Machine-learning estimates for materials that may not exist (not simulated directly):

R-3m RbYS2(0001) covered by P4/mmm BaNb4O6(001) was studied in ML-r²SCAN+rVV10 (remark: this method failed a lab check), where its work of separation equals 0.32 J/m². Within ML-DFT-r2SCAN, orthorhombic Y3Pt4Ge4 (1 1 4) (Immm, #71) is found to have a surface energy of 1.20 J/m2. tetragonal RbHgBr3 (P4/mmm, #123) was studied in ML-r²SCAN and r²SCAN+rVV10, where its static dielectric constant equals 16.0. orthorhombic Cs2MoO4 (0 1 0) (Pnma, #62) (from the bulk band edges) was studied in ML-DFT-r2SCAN, where its ionization potential equals 6.83 eV. Within ML-DFT-r2SCAN, tetragonal Sc5Au2Bi (I4/mcm, #140) is found to have a formation energy of -0.72 eV/atom. tetragonal Cu2AuGaS4 (I-42m, #121) was studied in ML-PBEsol with spin–orbit coupling, where its resistivity at 300 K equals 60 μΩ cm. Within ML-DD-RSH-CAM, aluminum incorporated on the zinc sublattice (Al_Zn) in cubic ZnRh2Se4 (Fd-3m, #227) (remark: further charges may be stable) is found to have a transition level above valence band (+1/0) of 1.22 eV. Within ML-r²SCAN+U on a learned potential's paths, Y migration by the interstitial mechanism in Y2Ge2O7 (Fd-3m) (charge: 3, path: the easiest) is found to have a migration barrier of 2.85 eV. melt-quenched amorphous Ge0.39Si0.07S0.54 was studied in ML-r²SCAN+D3 (remark: a learned potential made the glass), where its formation energy equals -0.28 eV/atom. Within ML-DFT-HSE06, trigonal PdGeSeO6 (P-31c, #163) is found to have an electronic permittivity of 4.67. Within ML-r²SCAN+rVV10, triclinic C13H9NO5 (P-1, #2) is found to have an electron effective mass of 7.3 m_e. SrSnO3/KTaxNb1−xO3 (x = 0.5) (substrate: PrScO3(001)) was studied in an ML model of a dielectric-dependent hybrid with spin–orbit coupling (remark: this method failed a lab check), where its electron barrier from the first layer into the second equals -0.55 eV.